# Approximate values from a learned model for known or invented materials (not first-principles results)

[ML-r2SCAN] non-crystalline Si-Sc-O-N (cation ratio Si:Sc = 92:8, N/(N+O) = 0.37) (remark: a learned potential made the glass): estimated energy gap including band tails = 3.19 eV
[ML-r2SCAN+rVV10] non-crystalline Ta–Ga–Ge (28 at.% Ta, 18 at.% Ga and 54 at.% Ge) (remark: a learned potential made the glass): volumetric mass density = 9.19 g/cc
[an ML model of a dielectric-dependent hybrid+SOC] strontium titanate–NaTa₀.₅Sb₀.₅O₃ heterointerface, (001) orientation, at the in-plane lattice constant of SrTiO₃ (remark: this method failed a lab check): hole barrier from SrTiO₃ into NaTa₀.₅Sb₀.₅O₃ = 0.95 eV
[ML-r2SCAN] MgIr2Ge (C2221): shear modulus μ = 65 GPa
[ML-r2SCAN] Tm₂InTe (R-3m) (remark: without LO-TO splitting): highest phonon wavenumber at q = 0 (without LO–TO splitting) = 169 1/cm
[ML-r2SCAN] NdCoSi₃ (I4mm): heat of formation = -0.64 eV per atom
[ML-HSE06] non-crystalline Ge–As–S (35 at.% Ge, 9 at.% As and 56 at.% S) (remark: a learned potential made the glass): estimated band gap (tail states excluded) = 2.50 eV
[ML-r2SCAN+U] V₃O₄Sb₂ (Pmn2₁): shear modulus μ = 39.2 GPa